ML estimates (not calculations).

We ran ML-r2SCAN on amorphous Si-B-W (25 at.% B and 6 at.% W, balance Si) (remark: a learned potential made the glass) and found that its mean bond length is 2.366 Å.